Machine-learning estimates for known or invented materials (not first-principles results)

an ML model of a dielectric-dependent hybrid + spin-orbit coupling run on Sr0.5Pb0.5Zr0.5Sn0.5O3/KTa0.5Nb0.5O3 on SrTiO3(001) (remark: this method failed a lab check) finished: Ev(Sr0.5Pb0.5Zr0.5Sn0.5O3) - Ev(KTa0.5Nb0.5O3) = 1.0 eV
an ML model of a dielectric-dependent hybrid + spin-orbit coupling run on LaAl0.75Sc0.25O3/Ba0.5Pb0.5TiO3 on NaSbO3(001) (remark: this method failed a lab check) finished: Ev(LaAl0.75Sc0.25O3) - Ev(Ba0.5Pb0.5TiO3) = -1.1 eV
an ML model of a dielectric-dependent hybrid + spin-orbit coupling run on junction between β-Al0.25In0.25Ga1.5O3 and β-Ga1.75In0.25O3, strained to β-Al0.25Ga1.75O3 (010) (remark: this method failed a lab check) finished: Ev(β-Al0.25In0.25Ga1.5O3) - Ev(β-In0.25Ga1.75O3) = 0.0 eV
an ML model of a dielectric-dependent hybrid + spin-orbit coupling run on junction between K0.5Na0.5Nb0.75Sb0.25O3 and AgTaO3, strained to AgNbO3 (001) (remark: this method failed a lab check) finished: Ev(K0.5Na0.5Nb0.75Sb0.25O3) - Ev(AgTaO3) = -0.8 eV
an ML model of a dielectric-dependent hybrid + spin-orbit coupling run on junction between LaGaO3 and PbTiO3, strained to LaGaO3 (001) (remark: this method failed a lab check) finished: Ev(LaGaO3) - Ev(PbTiO3) = -1.3 eV
an ML model of a dielectric-dependent hybrid + spin-orbit coupling run on junction between Ag0.5Na0.5TaO3 and LaSc0.75Ga0.25O3, strained to K0.5Ag0.5TaO3 (001) (remark: this method failed a lab check) finished: Ev(Na0.5Ag0.5TaO3) - Ev(LaGa0.25Sc0.75O3) = 0.4 eV
an ML model of a dielectric-dependent hybrid + spin-orbit coupling run on junction between La0.5Y0.5Al0.5In0.5O3 and BaSnO3, strained to Sr0.5Pb0.5Zr0.25Hf0.75O3 (001) (remark: this method failed a lab check) finished: Ev(La0.5Y0.5Al0.5In0.5O3) - Ev(BaSnO3) = 0.4 eV
an ML model of a dielectric-dependent hybrid + spin-orbit coupling run on junction between CaTi0.75Sn0.25O3 and SrHf0.5Zr0.5O3, strained to KTaO3 (001) (remark: this method failed a lab check) finished: Ev(CaSn0.25Ti0.75O3) - Ev(SrZr0.5Hf0.5O3) = 0.3 eV
an ML model of a dielectric-dependent hybrid + spin-orbit coupling run on Ca0.5Pb0.5HfO3/LaScO3 on SrTiO3(001) (remark: this method failed a lab check) finished: Ev(Ca0.5Pb0.5HfO3) - Ev(LaScO3) = 1.1 eV
an ML model of a dielectric-dependent hybrid + spin-orbit coupling run on junction between Y0.5La0.5InO3 and SrHfO3, strained to LaScO3 (001) (remark: this method failed a lab check) finished: Ev(La0.5Y0.5InO3) - Ev(SrHfO3) = 0.7 eV
an ML model of a dielectric-dependent hybrid + spin-orbit coupling run on β-Al0.75Ga1.25O3/β-Al0.25In0.25Ga1.5O3 on β-AlGaO3(010) (remark: this method failed a lab check) finished: Ev(β-Al0.75Ga1.25O3) - Ev(β-Al0.25In0.25Ga1.5O3) = 0.0 eV
an ML model of a dielectric-dependent hybrid + spin-orbit coupling run on PbGeO3/SrHfO3 on NdGaO3(001) (remark: this method failed a lab check) finished: Ev(PbGeO3) - Ev(SrHfO3) = 1.1 eV
an ML model of a dielectric-dependent hybrid + spin-orbit coupling run on SrSnO3/Ba0.5Sr0.5TiO3 on PrScO3(001) (remark: this method failed a lab check) finished: Ev(SrSnO3) - Ev(Ba0.5Sr0.5TiO3) = -1.0 eV
an ML model of a dielectric-dependent hybrid + spin-orbit coupling run on LaAl0.5In0.5O3/LaAl0.75Sc0.25O3 on PbTiO3(001) (remark: this method failed a lab check) finished: Ev(LaAl0.5In0.5O3) - Ev(LaAl0.75Sc0.25O3) = -0.1 eV
an ML model of a dielectric-dependent hybrid + spin-orbit coupling run on La0.5Y0.5ScO3/YSc0.5In0.5O3 on SrZr0.5Sn0.5O3(001) (remark: this method failed a lab check) finished: Ev(La0.5Y0.5ScO3) - Ev(YSc0.5In0.5O3) = 0.0 eV
an ML model of a dielectric-dependent hybrid + spin-orbit coupling run on junction between CaTiO3 and PbTi0.75Hf0.25O3, strained to SrZrO3 (001) (remark: this method failed a lab check) finished: Ev(CaTiO3) - Ev(PbHf0.25Ti0.75O3) = -0.7 eV